A substitutional silicon impurity at the phosphorus site in wurtzite-derived Mg$_{2}$N$_{3}$P was studied in ML-r2SCAN, against HSE06's band edges, where its defect's deepest level, from the nearer band edge equals 0.81 eV.

Within ML-r2SCAN, against HSE06's band edges, Na on Rh's site in Sc3RhO6 (R-3) is found to have a defect's deepest level, from the nearer band edge of 1.09 eV.

A substitutional calcium impurity at the yttrium site in HgS$_{2}$Te$_{2}$Y$_{2}$ (R$\bar{3}$m) was studied in ML-r2SCAN+rVV10, against HSE06's band edges, where its defect's deepest level, from the nearer band edge equals 0.300 eV.

Within ML-r2SCAN, against HSE06's band edges, V on Sn's site in Bi12SnO20 (I23) is found to have a defect's deepest level, from the nearer band edge of 0.82 eV.

Within ML-r2SCAN+rVV10, against HSE06's band edges, a substitutional beryllium impurity at the potassium site in KMnNpO$_{6}$ (P312) is found to have a defect's deepest level, from the nearer band edge of 1.00 eV.

An interstitial cobalt atom in ordered Ga$_{0.25}$Al$_{1.75}$O$_{3}$ (R$\bar{3}$) was studied in ML-r2SCAN, against HSE06's band edges, where its defect's deepest level, from the nearer band edge equals 3.37 eV.

Within ML-r2SCAN, against HSE06's band edges, a substitutional aluminum impurity at the titanium site in Hg$_{2}$P$_{4}$SnTi (I$\bar{4}$) is found to have a defect's deepest level, from the nearer band edge of 0.153 eV.

A substitutional boron impurity at the carbon site in CKS$_{3}$Tl (Cc) was studied in ML-r2SCAN+rVV10, against HSE06's band edges, where its defect's deepest level, from the nearer band edge equals 0.75 eV.

Within ML-r2SCAN, against HSE06's band edges, an interstitial chlorine atom in beryllium silicon nitride (P4$_{1}$2$_{1}$2) is found to have a defect's deepest level, from the nearer band edge of 2.30 eV.

An interstitial lithium atom in Ca$_{4}$GeN$_{4}$ (P2$_{1}$/c) was studied in ML-r2SCAN, against HSE06's band edges, where its defect's deepest level, from the nearer band edge equals 0.258 eV.

Within ML-r2SCAN, against HSE06's band edges, a substitutional indium impurity at the tin site in AgF$_{5}$Sn (C2/c) is found to have a defect's deepest level, from the nearer band edge of 1.38 eV.

Within ML-r2SCAN+rVV10, against HSE06's band edges, an interstitial cobalt atom in ordered Sb$_{2}$Te$_{2.625}$S$_{0.375}$ (P$\bar{1}$) is found to have a defect's deepest level, from the nearer band edge of 0.245 eV.

Within ML-r2SCAN+rVV10, against HSE06's band edges, interstitial Te in KB5C (P31) is found to have a defect's deepest level, from the nearer band edge of 0.67 eV.

An interstitial sodium atom in Be$_{2}$CdS$_{2}$Se (Cmc2$_{1}$) was studied in ML-r2SCAN+rVV10, against HSE06's band edges, where its defect's deepest level, from the nearer band edge equals 0.445 eV.

The oxygen vacancy in cubic pyrochlore terbium pyrogermanate was studied in ML-r2SCAN+rVV10, against HSE06's band edges (remark: 4f levels left out), where its defect's deepest level, from the nearer band edge equals 1.89 eV.

Within ML-r2SCAN, against HSE06's band edges, a substitutional boron impurity at the scandium site in zinc-blende scandium phosphide is found to have a defect's deepest level, from the nearer band edge of 0.50 eV.